Rough figures, taken from calculations and perturbed at random

When the nearest-neighbour configuration of the V_O defect and N occupying one O site in hafnon, HfSiO4 is calculated with approximate HSE06 (remark: the host may rearrange around N_O–v_O(+7); N_O–v_O(+7) may not be converged; N_O(+5) may not be converged; the host may rearrange around N_O(+5)), the binding energy of the complex formed via N_O(+5) + v_O(+2) → N_O–v_O(+7) is -1.61 eV.
When Cd substituting for Ga paired with P replacing a N atom in wurtzite GaN (P63mc) is calculated with approximate HSE06 (remark: Cd_Ga–P_N can rearrange into a lower defect), the binding energy (positive if they attract) (Cd_Ga(0) + P_N(0) → Cd_Ga–P_N(0)) is 0.52 eV.